{"formula": "As4 Sn1 Sr3", "sg": "Pnma, no. 62", "xc": "ML-r2SCAN+rVV10", "Poisson ratio": 0.246}
{"formula": "Ba4 Ge2 Mg1 N6", "sg": "Fddd, no. 70", "xc": "ML-r²SCAN", "Poisson ratio": 0.338}
{"formula": "La2MnZn3", "sg": "Immm", "xc": "ML-r²SCAN", "Poisson ratio": 0.308}
{"formula": "Ir6 La1 Mg2", "sg": "P21/m, no. 11", "xc": "ML-r²SCAN", "Poisson ratio": 0.337}